Neither calculated nor measured, every value below is a machine-learned model's estimate of what the named method would find. Some random noise has been added.

The ML-estimated DFT-r2SCAN data give the interfacial work of separation for TiAl (101) on Ti-terminated Ti5Si3 (0001) with 7.3 atoms of S per square nanometre where the two meet (remark: not checked against measurements) as 1.4 J m-2.
Checked the ML-estimated DFT-r2SCAN film-substrate work of separation (including relaxation, with the impurity remaining on the surface where it is more stable) for the Nb (110)/YF3 (010) boundary decorated with H at an areal density of 8.4 nm^-2 (remark: not checked against measurements) and got about 0.42 J m-2.
Within the ML-estimated DFT-r2SCAN approximation, the relaxed work of separation for Cu (001) in contact with ZnO (10-10) across an interface containing 8.0e14 N atoms per square centimetre (remark: not checked against measurements) takes the value about 0.1 J m-2.
The ML-estimated DFT-r2SCAN work of separation for Zn (0001) on rutile-structured TiO2 (110) with N at a coverage of 1/2 ML trapped beneath the film (remark: not checked against measurements) is 0.03 J m-2.
The ML-estimated r2SCAN+rVV10 data give the interfacial work of separation (both surfaces relaxed, impurity retained by the one that binds it more strongly) for Ni (001) deposited over 4.5e14 C atoms per square centimetre on tetragonal zirconia-structured HfO2 (101) (remark: this method failed a lab check: a work of adhesion's change between two substrates) as 1.2 J m-2.
We report the ML-estimated r2SCAN+rVV10 interfacial work of separation for an interface holding a sheet density of 1.0e15 S atoms per cm² between CoAl (110) and ε-TaN-structured TaN (11-20) (remark: this method has passed no lab check, and failed one on pairs that react) as 0.61 J m-2.
The short answer is that the ML-estimated DFT-r2SCAN film-substrate work of separation (including relaxation, with the impurity remaining on the surface where it is more stable) for the NiAl (110)/MgF2 (110) boundary decorated with 1.0e15 atoms/cm² of N (remark: not checked against measurements) is about 0.1 J m-2.
Method: ML-estimated DFT-r2SCAN; property: relaxed separation work (lower of the values for leaving the impurity on the film or on the substrate); structure: Ta (110) deposited over a sheet density of 4.5e14 F atoms per cm² on Sr-terminated SrHfO3 (101) (remark: not checked against measurements); value: 0.8 J m-2.
For reference, the ML-estimated DFT-r2SCAN relaxed adhesion energy (work per area to split the interface, minimized over which surface keeps the impurity) for the interface between Cu (111) and ZnTiO3 (0001) containing 1.5e14 atoms/cm² of F (remark: not checked against measurements) is 0.75 J m-2.
ML-estimated r2SCAN+rVV10 separation energy per unit area (after relaxation, impurity kept on the side that minimizes the energy) for a layer of Na (110) on a substrate of B-terminated ZrB2 (0001) with 3.8 atoms of B per square nanometre sandwiched between them (remark: this method has passed no lab check, and failed one on pairs that react): 1.74 J m-2.
With the ML-estimated r2SCAN+rVV10 functional, the relaxed separation work (lower of the values for leaving the impurity on the film or on the substrate) for the Au (111)/TaSi2 (11-21) boundary decorated with C impurities at 6.1e14 cm⁻² (remark: this method has passed no lab check, and failed one on pairs that react) works out to about 2.2 J m-2.
For a system consisting of the NiAl (110)/NbN (001) junction incorporating a sheet density of 1.0e15 H atoms per cm² (remark: this method has passed no lab check, and failed one on pairs that react), the ML-estimated r2SCAN+rVV10 impurity-modified work of separation is 1.05 J m-2.
ML-estimated r2SCAN+rVV10 puts the relaxed work of separation (cost per unit area of detaching the film, with the impurity on the more favourable face) for an interface holding C at 4.5 atoms per nm² between CuPd (110) and WO2 (100) (remark: this method has passed no lab check, and failed one on pairs that react) at 1.7 J m-2.
System: a film of Cr (110) on Ta-terminated tungsten carbide-structured TaN (10-12) with 8.8e14 atoms/cm² of B at the interface (remark: this method has passed no lab check, and failed one on pairs that react); functional: ML-estimated r2SCAN+rVV10; relaxed separation work (lower of the values for leaving the impurity on the film or on the substrate): about 4.73 J m-2.
The entry for the TiN (001)/quartz-structured SiO2 (0001) stack with an amount of P equivalent to 0.54 ML between the layers (remark: this method failed a lab check: a work of adhesion's change between two substrates) records the ML-estimated r2SCAN+rVV10 relaxed adhesion energy (work per area to split the interface, minimized over which surface keeps the impurity) as about 0.3 J m-2.
Entry for Ir (111)/Ta2C (0001) with 1.7e14 atoms/cm² of P between film and substrate (remark: this method has passed no lab check, and failed one on pairs that react): ML-estimated r2SCAN+rVV10 relaxed adhesion energy (work per area to split the interface, minimized over which surface keeps the impurity) = 5.5 J m-2.
The ML-estimated DFT-r2SCAN prediction for the separation energy per unit area (after relaxation, impurity kept on the side that minimizes the energy) of the Mo (110)/W2C (111) boundary decorated with H at a coverage of 0.86 ML (remark: not checked against measurements) is 2.5 J m-2.
Within the ML-estimated DFT-r2SCAN approximation, the relaxed work of adhesion for Re-terminated ReB2 (0001) covered first with N impurities at 1.2e15 cm⁻² and then with Sb (0001) (remark: not checked against measurements) takes the value 0.20 J m-2.
